At the ML-DFT-r2SCAN level, Sc₂Pd₂Sn (space group R-3m) shows a Drude plasma frequency of 3.27 eV.
At the ML-r2SCAN+rVV10 level, Ba₃La₉Sc₄Sb₄Te₁₂ (space group R3m) shows a formation energy of -1.67 eV atom⁻¹.
At the ML-DFT-r2SCAN level, amorphous Al₂O₃ covered by crystalline La₃YN₄ (remark: a learned potential made the glass) shows an unrelaxed W_sep of 2.08 J m⁻².
At the ML-r2SCAN+rVV10 level, Sb₂Te₂S (space group R-3m) (remark: without LO-TO splitting) shows a highest phonon wavenumber at q = 0 (without LO–TO splitting) of 216 1/cm.
At the ML-DFT-HSE06 level, Ca₂MnTiO₅ (space group Ima2) shows an ε_∞ of 4.24.
According to ML-DFT-r2SCAN, In and Zn on each other's sites in Zr5ZnIn3 (space group C2221) (charge: 0) has an antisite pair formation energy (nearby sites) of 0.28 eV.
At the ML-r2SCAN+rVV10 level, Cr₈₄H₈Ta₈ glass (density 2.152 g/cm³) (remark: a learned potential made the glass) shows an energy of formation from the elements of 0.47 eV atom⁻¹.
According to ML-DFT-r2SCAN, non-crystalline B₂₇Co₆₂Si₁₁ (remark: a learned potential made the glass; the modulus is about 15% above a fully relaxed glass's) has an E-modulus of 205 GPa.